ML-r2SCAN with HSE06 band edges gives O-terminated diamond(110) contacted by V3Pd (remark: this method failed a lab check) an electron barrier of 2.9 eV.
ML-r2SCAN+rVV10 with HSE06 band edges gives Zr3Al3C5(0001)/MgSiAs2(100) (remark: this method failed a lab check) an electron barrier of 1.0 eV.
ML-r2SCAN+U predicts that MgSrV4O8 (P1, triclinic) has an electron effective mass of 14 m_e.
ML-r2SCAN+rVV10 predicts that La4Mn2O (I4/mmm, tetragonal) has a formation energy of -0.8 eV/atom.
ML-RPBE predicts that the (210) surface of Fe2PtGe (F-43m) has an adsorption energy of H by RPBE of -0.3 eV.
ML-r2SCAN meta-GGA predicts that In6Sn2Bi (C2/c, monoclinic) has a plasma frequency of 5.1 eV.
ML-r2SCAN meta-GGA predicts that TlMo2S7F (P2/c) has a static dielectric constant of 12.
ML-HSE06 hybrid DFT gives CrUO6 (C2/m, monoclinic) a predicted band gap of 3.4 eV.
ML-r2SCAN+rVV10 with HSE06 band edges predicts that a BaGeO3(001)/Sc2Se3(001) junction has a valence offset (film less substrate) of -3.0 eV.
ML-r2SCAN+rVV10 gives PbBi2S4 (C2) an electron effective mass of 0.3 m_e.
an ML model of the study of a defect (r2SCAN+rVV10, against HSE06's band edges) gives interstitial H in As4S5 (P21/m) (remark: further charges may be stable) a defect's formation energy in mid-gap, under the growth that favours it of 1.4 eV.
ML-r2SCAN meta-GGA gives the (11-20) surface plane of U2B3Al (R-3m, rhombohedral) an adsorption energy of H by r2SCAN of -0.9 eV.
ML-r2SCAN with HSE06's shift predicts that Si–Ca–O glass (30.3 at.% Si, 4.5 at.% Ca and 65.2 at.% O) (remark: a learned potential made the glass; this method failed a lab check) has a predicted Tauc gap of 7.1 eV.
ML-r2SCAN with HSE06 band edges gives AlGaN2(10-10) contacted by Sc2Pt (remark: this method failed a lab check) an electron barrier of 1.7 eV.
ML-r2SCAN+rVV10 gives GeAs glass (atomic ratio Ge:As = 58:42) (remark: a learned potential made the glass) a density of 5.2 g/cm³.
ML-r2SCAN meta-GGA gives Hf–Zr–B–O glass (24 at.% Hf, 7.1 at.% Zr, 2.7 at.% B and 66.2 at.% O) (remark: a learned potential made the glass) a static dielectric constant of 19.